Machine-learning estimates, not calculations

hexagonal Nb<sub>4</sub>AlC<sub>3</sub>(0001) on a rutile RuO<sub>2</sub>(110) substrate; ML-estimated r²SCAN+rVV10; work of separation: 4.5 J/m²
Pm-3m TbMg(100) on P63/mmc Tb(10-10); ML-estimated r²SCAN+rVV10; work of separation: 2.2 J/m²